ML estimates for possibly hypothetical materials (not simulated directly)

At the ML-r2SCAN with HSE06 band edges level, a WP2/ZnO (000-1) Schottky junction (remark: this method failed a lab check) shows an electron Schottky barrier of 0.43 eV.
According to ML-r2SCAN with HSE06 band edges, a PdIn/diamond (110) Schottky junction (remark: this method failed a lab check) has an electron Schottky barrier of 4.04 eV.
At the ML-r2SCAN with HSE06 band edges level, Er3Si5 on diamond(001) (remark: this method failed a lab check; 4f levels left out) shows an electron Schottky barrier of 4.38 eV.
According to ML-r2SCAN with HSE06 band edges, RhPb2 on ZnO(10-10) (remark: this method failed a lab check) has an electron Schottky barrier of 0.02 eV.
At the ML-r2SCAN with HSE06 band edges level, IrSn2 on GaAs(110) (remark: this method failed a lab check) shows an electron Schottky barrier of 0.76 eV.
At the ML-r2SCAN with HSE06 band edges level, SrGe on N-terminated diamond(001) (remark: this method failed a lab check) shows an electron Schottky barrier of 3.08 eV.
According to ML-r2SCAN with HSE06 band edges, an IrTe2/AlN (0001) Schottky junction (remark: this method failed a lab check) has an electron Schottky barrier of 2.03 eV.
At the ML-r2SCAN with HSE06 band edges level, a WIr/Si (111) Schottky junction, with segregated Ag (remark: this method failed a lab check) shows an electron Schottky barrier of 0.63 eV.
At the ML-r2SCAN with HSE06 band edges level, CoAl on Si(110), with segregated Sr (remark: this method failed a lab check) shows an electron Schottky barrier of 0.37 eV.
At the ML-r2SCAN with HSE06 band edges level, a ZrMo2/Ge (001) Schottky junction (remark: this method failed a lab check) shows an electron Schottky barrier of 0.43 eV.
According to ML-r2SCAN with HSE06 band edges, a VNi2/GaP (001) Schottky junction (remark: this method failed a lab check) has an electron Schottky barrier of 1.21 eV.
At the ML-r2SCAN with HSE06 band edges level, a WRh3/AlSb (001) Schottky junction (remark: this method failed a lab check) shows an electron Schottky barrier of 1.10 eV.
At the ML-r2SCAN with HSE06 band edges level, a SrSi/InAlAs2 (001) Schottky junction (remark: this method failed a lab check) shows an electron Schottky barrier of 0.24 eV.
At the ML-r2SCAN with HSE06 band edges level, a MgY/4H-SiC (000-1) Schottky junction (remark: this method failed a lab check) shows an electron Schottky barrier of 1.81 eV.
At the ML-r2SCAN with HSE06 band edges level, a RhTe2/F-terminated diamond (001) Schottky junction (remark: this method failed a lab check) shows an electron Schottky barrier of 1.69 eV.
At the ML-r2SCAN with HSE06 band edges level, Zr3Si2 on AlGaN2(0001) (remark: this method failed a lab check) shows an electron Schottky barrier of 0.79 eV.
At the ML-r2SCAN with HSE06 band edges level, ZrFe2 on Si(001) (remark: this method failed a lab check) shows an electron Schottky barrier of 0.35 eV.
According to ML-r2SCAN with HSE06 band edges, a VPt3/InP (001) Schottky junction (remark: this method failed a lab check) has an electron Schottky barrier of 0.42 eV.
According to ML-r2SCAN with HSE06 band edges, LaSi on SiGe(110) (remark: this method failed a lab check) has an electron Schottky barrier of 0.68 eV.
At the ML-r2SCAN with HSE06 band edges level, a Ni3B/GaN (0001) Schottky junction (remark: this method failed a lab check) shows an electron Schottky barrier of 1.27 eV.
At the ML-r2SCAN with HSE06 band edges level, a Ti3Au/SiGe (001) Schottky junction (remark: this method failed a lab check) shows an electron Schottky barrier of 0.48 eV.
At the ML-r2SCAN with HSE06 band edges level, a Cu5Sb4/Si (111) Schottky junction (remark: this method failed a lab check) shows an electron Schottky barrier of 0.57 eV.
According to ML-r2SCAN with HSE06 band edges, a Mo5Si3/β-Ga2O3 (001) Schottky junction (remark: this method failed a lab check) has an electron Schottky barrier of 0.45 eV.
According to ML-r2SCAN with HSE06 band edges, Au2Ga on GaN(0001) (remark: this method failed a lab check) has an electron Schottky barrier of 1.03 eV.
At the ML-r2SCAN with HSE06 band edges level, a RuSb/GaN (000-1) Schottky junction (remark: this method failed a lab check) shows an electron Schottky barrier of 1.69 eV.
According to ML-r2SCAN with HSE06 band edges, a V3B2/InP (001) Schottky junction (remark: this method failed a lab check) has an electron Schottky barrier of 0.37 eV.
At the ML-r2SCAN with HSE06 band edges level, an YS/AlN (000-1) Schottky junction (remark: this method failed a lab check) shows an electron Schottky barrier of 1.92 eV.
At the ML-r2SCAN with HSE06 band edges level, a TaPt3/β-Ga2O3 (001) Schottky junction (remark: this method failed a lab check) shows an electron Schottky barrier of 0.49 eV.
At the ML-r2SCAN with HSE06 band edges level, an InBi/α-Ga2O3 (0001) Schottky junction (remark: this method failed a lab check) shows an electron Schottky barrier of 1.61 eV.
According to ML-r2SCAN with HSE06 band edges, Ni3Sb on N-terminated diamond(110) (remark: this method failed a lab check) has an electron Schottky barrier of 2.47 eV.
According to ML-r2SCAN with HSE06 band edges, ScAg on 4H-SiC(0001) (remark: this method failed a lab check) has an electron Schottky barrier of 1.40 eV.
At the ML-r2SCAN with HSE06 band edges level, Hf2Au on 4H-SiC(000-1) (remark: this method failed a lab check) shows an electron Schottky barrier of 1.06 eV.